crystal; symmetry; system; method; formation energy [eV]
La2PtMnO6; R-3; neutral La vacancy, La-rich; ML-r²SCAN+U; 9.63